Machine-learning estimates, not calculations

P4$_2$/mnm MoO$_2$(100)/I4$_1$/amd Zr$_9$S$_2$(101) interface by ML-estimated r2SCAN+rVV10 => work of interfacial separation 3.37 J/m^2
Pbcn FeAl3Si2(100) on P63/mmc BaAgSb(10-12) by ML-estimated r2SCAN+rVV10 (remark: this method failed a lab check: work of separation) => work of interfacial separation 1.39 J/m^2
P6/mmm YCu$_5$(0001)/Fm-3m BaF$_2$(110) interface by ML-estimated r2SCAN+rVV10 (remark: this method failed a lab check: work of separation) => work of interfacial separation 1.06 J/m^2
Pm-3m HoTl(100)/R-3m Bi$_4$Se$_3$(0001) interface by ML-estimated r2SCAN+rVV10 => work of interfacial separation 2.65 J/m^2
P6$_3$/mcm Ti$_5$Si$_3$(0001)/Fm-3m Xe(111) interface by ML-estimated r2SCAN+rVV10 (remark: this method failed a lab check: work of separation) => work of interfacial separation 0.34 J/m^2
Ru(0001) on top of NaF(110) by ML-estimated r2SCAN+rVV10 (remark: this method failed a lab check: a work of adhesion's change between two substrates) => work of separation (WoS) 0.64 J/m^2
P2/c LuTaO$_4$(010)/R-3m BaNiF$_6$(10-10) interface by ML-estimated r2SCAN+rVV10 => work of interfacial separation 0.69 J/m^2
Pm-3m TiRu(111)/Fm-3m BaF$_2$(111) interface by ML-estimated r2SCAN+rVV10 (remark: this method failed a lab check: work of separation) => work of interfacial separation 1.7 J/m^2
Im-3m Ra(100)/F-43m TaRuSb(110) interface by ML-estimated r2SCAN+rVV10 (remark: this method failed a lab check: work of separation) => work of interfacial separation 1.33 J/m^2
Fm-3m Co$_2$MnGa(100)/Pm-3m NbIr$_3$(111) interface by ML-estimated r2SCAN+rVV10 => work of interfacial separation 5.41 J/m^2
I4/mcm CuAl$_2$(211)/P4/mmm MnIr(110) interface by ML-estimated r2SCAN+rVV10 => work of interfacial separation 4.01 J/m^2
P-62m Pd$_2$Ge(10-10)/Pm-3m VTc(100) interface by ML-estimated r2SCAN+rVV10 => work of interfacial separation 4.28 J/m^2
P-6m2 MoC(11-20)/Pm-3n V$_3$Sb(110) interface by ML-estimated r2SCAN+rVV10 => work of interfacial separation 5.77 J/m^2
Fm-3m ZrN(100)/R-3m Th$_3$N$_4$(0001) interface by ML-estimated r2SCAN+rVV10 (remark: this method failed a lab check: work of separation) => work of interfacial separation 1.93 J/m^2
Fm-3m Cu(111)/Pm-3m YPd$_3$(111) interface by ML-estimated r2SCAN+rVV10 => work of interfacial separation 3.11 J/m^2
Pm-3m FeCo(110) on P4/mbm Hf3Ge2(100) by ML-estimated r2SCAN+rVV10 => work of interfacial separation 3.75 J/m^2
CuZn(110) on top of Mo-terminated MoB$_2$(0001) by ML-estimated r2SCAN+rVV10 (remark: this method has passed no lab check, and failed one on pairs that react) => work of separation (WoS) 3.91 J/m^2
Pb(001) on TaN-ended Ta2N(−12−11) (ε-Fe2N structure) by ML-estimated r2SCAN+rVV10 (remark: this method has passed no lab check, and failed one on pairs that react) => work of separation (WoS) 1.83 J/m^2
Fm-3m Rb$_2$Se(110)/P4$_2$/mnm SnO$_2$(100) interface by ML-estimated r2SCAN+rVV10 => work of interfacial separation 0.8 J/m^2
Cmcm ZrSi(111)/R-3 ZnSnF$_6$(01-12) interface by ML-estimated r2SCAN+rVV10 (remark: this method failed a lab check: work of separation) => work of interfacial separation 1.06 J/m^2
Cu(001) on K-ended KMgF3(001) (cubic perovskite structure) by ML-estimated r2SCAN+rVV10 (remark: this method failed a lab check: a work of adhesion's change between two substrates) => work of separation (WoS) 0.3 J/m^2
P-6m2 LiPd(0001)/R-3 In$_6$WO$_{12}$(0001) interface by ML-estimated r2SCAN+rVV10 (remark: this method failed a lab check: work of separation) => work of interfacial separation 2.68 J/m^2
P6$_3$/mmc Ta$_4$AlC$_3$(0001)/P6$_3$/mmc MoS$_2$(0001) interface by ML-estimated r2SCAN+rVV10 (remark: this method failed a lab check: work of separation) => work of interfacial separation 2.11 J/m^2
Pm-3m BaMoO$_3$(100)/I-43m Ca$_4$Al$_6$O$_{13}$(100) interface by ML-estimated r2SCAN+rVV10 (remark: this method failed a lab check: work of separation) => work of interfacial separation 1.37 J/m^2
P-6m2 NbN(10-10) on Cmcm CaAg(111) by ML-estimated r2SCAN+rVV10 => work of interfacial separation 2.1 J/m^2
C2/m Ni$_3$Sn$_4$(100)/P4$_3$2$_1$2 ZnP$_2$(001) interface by ML-estimated r2SCAN+rVV10 (remark: this method failed a lab check: work of separation) => work of interfacial separation 1.79 J/m^2
P-6m2 ZrTe(10-10)/Fm-3m HoS(100) interface by ML-estimated r2SCAN+rVV10 => work of interfacial separation 1 J/m^2
Im-3m Ta(110)/P-62m CaP(10-10) interface by ML-estimated r2SCAN+rVV10 (remark: this method failed a lab check: work of separation) => work of interfacial separation 2.82 J/m^2
P63/mmc Ti2GaN(0001) on Fd-3m LuIr2(110) by ML-estimated r2SCAN+rVV10 => work of interfacial separation 5.28 J/m^2
C2/c ZnSiO$_3$(100)/P2$_1$/c La$_2$Si$_2$O$_7$(001) interface by ML-estimated r2SCAN+rVV10 => work of interfacial separation 1.74 J/m^2
Fm-3m Co$_2$MnGe(100)/Cmcm SnSe(010) interface by ML-estimated r2SCAN+rVV10 (remark: this method failed a lab check: work of separation) => work of interfacial separation 1.92 J/m^2
P6$_3$22 Ni$_3$N(0001)/P-6m2 WN(0001) interface by ML-estimated r2SCAN+rVV10 => work of interfacial separation 5.84 J/m^2